ML estimates for real and hypothetical materials:

We ran an ML model of the study of adsorption in HSE06 (starting from r2SCAN+rVV10's structures) on the (0001) surface of NaBeP in P63/mmc and found that its DFT-HSE06 adsorption energy of atomic hydrogen is 0.8 eV.

We ran ML-DFT-r2SCAN on a ScIr contact to BeTe (110) and found that its areal energy density of the interface is 0.5 J/m2.

When Au(001) on WSi2(110) (molybdenum disilicide structure) is calculated with ML-r2SCAN+rVV10 (remark: this method failed a lab check), the interface separation energy is 2.7 J/m2.

We ran ML-DFT-r2SCAN on an Y5Ge3 contact to InGaP2 (001) and found that its areal energy density of the interface is -1.1 J/m2.

When a neutral Ga vacancy in Cu2IrGa in F-43m (Ga-rich) is calculated with ML-DFT-r2SCAN, the E_f is 1.5 eV.

We ran ML-r2SCAN with HSE06 band edges on K on Ba's site in BaBPO5 in P3221 (in the growth that favours it most) (remark: further charges may be stable) and found that its defect formation energy with EF halfway between the VBM and CBM is -1.2 eV.

When a BaTe (100) (Fm-3m)/NaHF2 (01-12) (R-3m) heterostructure, coincidence cell 2 is calculated with ML-r2SCAN+rVV10 with HSE06 band edges, the valence band step from NaHF2 to BaTe is 5.9 eV.

When Sc2Co3 in Cmce, No. 64 is calculated with ML-DFT-r2SCAN, the shear modulus μ is 43 GPa.

When TiCoPdCu in P4mm, No. 99 is calculated with ML-DFT-r2SCAN, the predicted Eg is 0.0 eV.

When a-W–B–O–N (24.1 at.% W, 2.4 at.% B, 68.3 at.% O and 5.1 at.% N) is calculated with ML-r2SCAN+rVV10 (remark: a learned potential made the glass), the modulus of elasticity in tension is 44 GPa.

When Al0.25Ga0.75As0.5P0.5/Cd0.3125Mg0.6875S on Ge(001) is calculated with ML-HSE06 + SOC (remark: this method failed a lab check), the valence band step from Cd0.3125Mg0.6875S to Al0.25Ga0.75As0.5P0.5 is 1.9 eV.

We ran ML-r2SCAN with HSE06's shift on a-GaGeSbTe (atomic ratio Ga:Ge:Sb:Te = 35:29:20:16) (remark: a learned potential made the glass; this method failed a lab check) and found that its predicted Tauc optical gap is 0.4 eV.

When Mg5GaRh6 in Cmmm, No. 65 is calculated with ML-DFT-r2SCAN, the K0 is 142 GPa.

When In(101) on Y2SiO5(−111) (X2 oxyorthosilicate structure) is calculated with ML-r2SCAN+rVV10 with HSE06 band edges, the n-SBH is 2.6 eV.

We ran ML-DFT-r2SCAN on Li2CaAs4O12 in P4/nbm, No. 125 (at 300 K) and found that its lattice contribution to thermal conductivity in the isotopically pure limit is 4 W/m-K.

We ran ML-r2SCAN+rVV10 on Rb3NaI4 in Cmmm, No. 65 and found that its hole effective mass mh* is 2.6 m_e.

When C24H32Lu2Si22 in P-1, No. 2 is calculated with ML-r2SCAN+rVV10, the electron effective mass is 2.1 m_e.

When the (110) surface of BiAl2SbO8 in I-42m is calculated with ML-DFT-r2SCAN, the E_surf is 1.3 J/m2.

We ran ML-r2SCAN+U and HSE06 on PdCl2 in P42/mnm and found that its total (electronic + ionic) dielectric constant is 6.1.

When VCrMnTa in P-3m1 is calculated with ML-DFT-r2SCAN, the ħω_p is 4.0 eV.

When HgBiSb in I4mm, No. 107 is calculated with ML-DFT-r2SCAN (remark: without LO-TO splitting), the top zone-centre optical mode is 122 cm-1.

We ran ML-r2SCAN with HSE06 band edges on Cl on O's site in Ca3SnO in Pm-3m (remark: further charges may be stable) and found that its charge-state transition level (1+/0) referenced to the VBM is 0.3 eV.

We ran ML-r2SCAN with HSE06's shift on a-Nb–La–Hf–O (16.2 at.% Nb, 14.5 at.% La, 2.3 at.% Hf and 66.9 at.% O) (remark: a learned potential made the glass; this method failed a lab check) and found that its predicted Tauc optical gap is 4.6 eV.

When CrV(P2O7)2 in P1, No. 1 is calculated with ML-r2SCAN+U (remark: without LO-TO splitting), the top zone-centre optical mode is 1229 cm-1.

When the (102) SrSnSb2 surface in I-42d, No. 122 is calculated with ML-r2SCAN+rVV10, the E_surf is 0.5 J/m2.

When MnSb2F12 (2L) is calculated with ML-r2SCAN+rVV10 (remark: this method failed a lab check), the separation energy per unit area is 0.28 J/m2.

We ran ML-r2SCAN with HSE06 band edges on a P_i center in magnesium tetraphosphide in P41212, No. 92 (remark: further charges may be stable) and found that its charge-state transition level (0/1-) referenced to the VBM is 1.2 eV.

We ran ML-r2SCAN+rVV10 on the Nb (110) (Im-3m)/BaAg5 (11-21) (P6/mmm) interface (remark: this method failed a lab check) and found that its work of separation per unit area is 2.4 J/m2.

We ran ML-DFT-r2SCAN on SrPr2Lu2O7 in Pmm2 and found that its directionally averaged lattice thermal conductivity κl at 300 K for a monoisotopic composition (Peierls–Boltzmann equation, r2SCAN) is 2.4 W/m-K.

When RaCaMgAsP in Cc, No. 9 is calculated with ML-r2SCAN+rVV10, the predicted Eg is 1.4 eV.

When a Hf3Si2 contact to GaN (000-1) is calculated with ML-r2SCAN with HSE06 band edges (remark: this method failed a lab check), the n-SBH is 0.8 eV.

We ran ML-r2SCAN+rVV10 on Ni(111) on WO3(001) (monoclinic tungsten trioxide structure) (remark: this method failed a lab check) and found that its interface separation energy is 1.0 J/m2.